Estimates from a network trained on simulations for real and hypothetical materials:

When the amorphous SiO2/HfO2 interface modified by a layer of germanium oxide is calculated with ML-DFT-r2SCAN (remark: a learned potential made the glass; this method failed a lab check; the HfO2 is largely crystalline), the threshold-voltage change (ΔV_TH) is -0.06 V. When a neutral C vacancy (VC) in Y2CH2 (No. 164) (C-rich limit) is calculated with ML-DFT-r2SCAN, the ΔE_f is 0.8 eV. We ran ML-DFT-r2SCAN on GaZnBa (No. 44) and found that its shear modulus G is 18 GPa. When PtPd5Hf2 (No. 55) is calculated with ML-DFT-r2SCAN, the predicted bandgap is 0.0 eV. When Sr3Ca3V2Sn2O15 (P3) is calculated with ML-r2SCAN+rVV10, quasi-harmonic to first order, the α_V/3 at 300 K (r2SCAN) is 12 ppm/°C. We ran ML-r2SCAN+rVV10 with HSE06 band edges on the palladium (111)–1L lead iodide interface (remark: this method failed a lab check) and found that its Schottky barrier Φ_n is 0.7 eV. We ran ML-DFT-HSE06 on amorphous Sb88Sr12 oxynitride with 16% N (remark: a learned potential made the glass) and found that its predicted E_gap (incl. tail states) is 3.0 eV. When VGa2Si6W4C5 (No. 194) is calculated with ML-DFT-r2SCAN, the bulk modulus K is 226 GPa. We ran ML-r2SCAN+rVV10 with HSE06 band edges on the gold (001)/lanthanum oxyorthosilicate (−101) (X1 oxyorthosilicate structure) interface and found that its Schottky barrier Φ_n is 3.5 eV. When In3Cu on amorphous ZrO2 is calculated with ML-DFT-r2SCAN (remark: a learned potential made the glass), the unrelaxed work of adhesion is 0.4 J/m2. We ran ML-DFT-r2SCAN on GaRbC9Te2(010) surface (No. 14) and found that its work function is 3.6 eV. When amorphous Ti72Sc28 oxide is calculated with ML-DFT-HSE06 (remark: a learned potential made the glass), the predicted E_gap (incl. tail states) is 4.0 eV. We ran ML-r2SCAN+rVV10 on the nickel monoaluminide (110)/dimolybdenum nitride (001) (anti-anatase structure) interface (remark: this method failed a lab check) and found that its ideal work of separation is 3.0 J/m2. When P213 CoSi(111) on I-42d CuGaS2(101) is calculated with ML-r2SCAN+rVV10 with HSE06 band edges (remark: this method failed a lab check), the Schottky barrier Φ_n is 1.2 eV. We ran ML-DFT-r2SCAN on Ta15Mg2O32 (No. 148) and found that its predicted bandgap is 0.0 eV. We ran ML-DFT-HSE06 on Ag2Se2O7 (C2) and found that its electronic contribution to the dielectric constant is 3.3. We ran ML-r2SCAN+U on a learned potential's paths on migration of the Cr vacancy in CrBO3 (No. 167) (ion charge: 3, path: the easiest) and found that its migration barrier E_m is 3.7 eV. When the CuZn (110)–1L germanium selenide interface is calculated with ML-r2SCAN+rVV10, the rigid work of separation is 1.1 J/m2. We ran ML-DFT-r2SCAN on WPd3Ga6Mg2 (No. 71) and found that its E_form is -0.4 eV atom⁻¹. We ran ML-DFT-r2SCAN on non-crystalline As22Sb18Se23Te37 (remark: a learned potential made the glass) and found that its total dielectric constant (electronic + ionic) is 28. We ran ML-DFT-r2SCAN on P5S8 (No. 216) and found that its shear modulus G is 6 GPa. We ran ML-DFT-r2SCAN on AlSc2O(10-11) surface (No. 194) and found that its surface energy γ is 1.3 J/m2. We ran ML-r2SCAN+rVV10 with HSE06 band edges on tetragonal copper cadmium tin sulfide (001)/cubic barium selenide (100) and found that its VBO (film relative to the substrate) is 0.2 eV. When amorphous Si54B34Zr12 oxynitride with 20% N is calculated with ML-r2SCAN+rVV10 (remark: a learned potential made the glass), the formation energy relative to the pure elements is -2.5 eV atom⁻¹. When the (010) surface of FrH2AsO4 (Fdd2) is calculated with an ML model of the study of adsorption in HSE06+D4 (starting from r2SCAN's structures), the HSE06-D4 adsorption energy of NH3 is -0.9 eV. When HgTi2As4O14 (No. 2) is calculated with ML-DFT-HSE06, the electronic contribution to the dielectric constant is 3.4. We ran ML-DFT-r2SCAN on the ZrCu5–gallium nitride (000-1) interface and found that its energy per unit interface area is 0.7 J/m2. When Nb2Ba3S7 (No. 139) is calculated with ML-DFT-HSE06, the predicted bandgap is 0.0 eV. We ran ML-r2SCAN+U on ZnNi4O6 (Cmcm) (remark: without LO-TO splitting) and found that its ω_max(Γ) is 639 cm-1. We ran ML-r2SCAN+rVV10 on a stack of two AcCl3 monolayers (remark: this method failed a lab check) and found that its W_sep is 0.29 J/m2. When a neutral O vacancy (Vac_O) in V2CdRb2O7 (No. 14) (O-rich limit) is calculated with ML-DFT-r2SCAN, the ΔE_f is 4.3 eV. When Se on Zn's site in Zn3TeSe2 (Cc) (in the growth that favours it most) is calculated with ML-r2SCAN+rVV10 with HSE06 band edges (remark: further charges may be stable), the midgap formation energy is 2.7 eV.